In place of calculations or measurements, all entries below give a machine-learned model's estimate of what the named method would yield. Some random noise has been added.

Evaluating the pair binding strength (energy by which the neutral pair lies below its separate neutral constituents) for an interstitial Mn atom and interstitial Ru side by side in bixbyite In2O3 with ML-estimated HSE06 gives 1.2 eV.
For S on the N sublattice adjacent to the P-on-Al substitution in wurtzite AlN, the ML-estimated HSE06 defect-pair binding energy (all species neutral, positive for attraction) is 0.5 eV.
Within the ML-estimated r2SCAN approximation, the best-site segregation energy for interstitial C placed at the CoSi-on-Si(110) interface (remark: an idealized interface) takes the value -1.5 eV.
Applied to a vacancy with Ba on a host lattice site as its nearest neighbour in Si (remark: all defects neutral), ML-estimated HSE06 gives the pairwise binding energy as about 3.2 eV.
With exchange and correlation described by ML-estimated HSE06, the trapping energy (energy released when the neutral cluster binds one more neutral interstitial) for the complex formed when the Cr_i defect joins the dopant-decorated vacancy SV in germanium is 3.1 eV.
For the interface between Bi(0001) and WO3(-101) (monoclinic tungsten trioxide structure) containing S at a dose of 9.7e14 cm^-2 (remark: this method failed a lab check: a work of adhesion's change between two substrates), the impurity-modified work of separation at the ML-estimated r2SCAN+rVV10 level of theory is about 0.40 J/m².
Note on the nearest-neighbour pair of interstitial N and one Sr atom in place of a host Y atom in Y2O3 (Ia-3): pairing energy (isolated neutral defects minus neutral pair, positive if bound) with ML-estimated HSE06 is 0.9 eV.
Using ML-estimated r2SCAN, we find that the segregation energy (minimum dopant energy over interface sites minus its energy within the semiconductor) for substitutional Zn at the Ge(110) face beneath a layer of Fe (bcc) (remark: an idealized interface) is -0.8 eV.
Evaluating the relaxed work of adhesion for CuZn(110) deposited over an amount of Cl equivalent to 0.17 ML on CoSi(110) (FeSi structure) (remark: this method has passed no lab check, and failed one on pairs that react) with ML-estimated r2SCAN+rVV10 gives 1.26 J/m2.
The table lists the ML-estimated HSE06 pairwise binding energy for the Fe adatom taken up by the V_Mo defect in monolayer MoSe2 (remark: all defects neutral) as about 4.50 eV.
When MoS2 (P63/mmc) with the V_Mo defect sitting right next to one Si atom in place of a host Mo atom is treated with ML-estimated HSE06, the association energy (energy released on pairing, with all species neutral) is 1.0 eV.
For Cr on Si(001) with substitutional In on the Si site at the interface (remark: an idealized interface), the ML-estimated r2SCAN interface segregation energy (referenced to the dopant inside the semiconductor, negative if the best interface site attracts it) is about -1.0 eV.
Estimated segregation energy (final minus initial energy as the dopant leaves the semiconductor interior for the best interface site) for Sb at a site normally held by Si in the interfacial region of LaIr2 (relaxed from COD 2310884)/Si(110) (remark: an idealized interface) (ML-estimated r2SCAN): -1.07 eV.
If ML-estimated r2SCAN+rVV10 is used for Ga(010) bonded to rutile-type MgF2(100) with B impurities at 1.4e15 cm⁻² in between (remark: this method failed a lab check: a work of adhesion's change between two substrates), the resulting relaxed separation work is 0.5 J/m2.
This section concerns Sn substituting for Si at the boundary between Si(001) and a film of Mo (remark: an idealized interface), whose solute segregation energy (energy with the dopant at its preferred interface site less that with it in the semiconductor) in ML-estimated r2SCAN is 0.2 eV.
System: the PtTe2/Si(110) heterointerface hosting interstitial Fe (remark: an idealized interface); functional: ML-estimated r2SCAN; bulk-to-interface segregation energy: about -1.51 eV.
ML-estimated HSE06 complex binding energy (sum of the two neutral formation energies minus that of the neutral pair) for the Mo interstitial as a nearest neighbour of a single Zr interstitial in anatase TiO2: -0.46 eV.
